Estimates from a network trained on simulations for real and hypothetical materials (not calculations).

ML-HSE06 + SOC predicts that Zn0.1875Cd0.8125Se/Al0.5Ga0.5As0.4375Sb0.5625, strained to GaAs (001) (remark: this method failed a lab check) has a VBM of Zn0.1875Cd0.8125Se relative to Al0.5Ga0.5As0.4375Sb0.5625 of -1.2 eV. ML-r2SCAN gives orthorhombic YIr3Ga [Pmmn] a Drude plasma frequency of 2.9 eV. ML-r2SCAN gives La5Si3 on AlN(000-1) an areal energy density of the interface of 1.4 J m-2. ML-HSE06 + SOC predicts that In0.5625Al0.4375As0.875Sb0.125/In0.125Ga0.875Sb on GaSb(001) (remark: this method failed a lab check) has a VBM of In0.5625Al0.4375As0.875Sb0.125 relative to In0.125Ga0.875Sb of -0.6 eV. ML-r²SCAN and r²SCAN+rVV10 gives monoclinic Sr4SeTe3 [Cm] a static ε_r of 10. ML-r2SCAN gives FeCrCu14 [P4/mmm] a formation energy of 0.1 eV/atom. ML-r²SCAN+rVV10 predicts that the interface between CuPd(110) and rock salt-type MgO(110) (remark: this method failed a lab check) has an interface separation energy of 1.9 J m-2. ML-HSE06 gives monoclinic LiYNbN3 [C2/c] a predicted bandgap of 2.1 eV. ML-r²SCAN+rVV10 gives 1L PbI2 contacted by Ti2CCl2 a work per unit area to rigidly separate the interface of 0.2 J m-2. ML-r²SCAN+rVV10 gives a neutral vacancy on the H sublattice (V_H) in tetragonal BeHI [P4/nmm] (H-rich chemical potentials) an E_f of 1.8 eV. ML-r²SCAN+D3 gives amorphous As50S39Sb11 (remark: a learned potential made the glass) a predicted band gap E_g excluding band-tail states of 1.6 eV. ML-r²SCAN+rVV10 predicts that monoclinic HgCd3S4 [C2] has a hole mass of 0.9 m0. ML-r2SCAN predicts that Ca3Mg2Zn [Cmcm] has a predicted bandgap of 0.0 eV. ML-r²SCAN+rVV10 gives 1L Bi2Te3 contacted by ZrN(100) a work per unit area to rigidly separate the interface of 1.1 J m-2. ML-r²SCAN+rVV10 gives a-In3Sn2 (remark: a learned potential made the glass) a ΔE_f of 0.1 eV/atom. ML-r2SCAN predicts that orthorhombic BeGeAs2 [Pna2_1] has an ε_∞ of 11.